Zr$_2$ZnIn$_2$S$_8$ has an ML-estimated volume per atom of 22.8 Å³ per atom.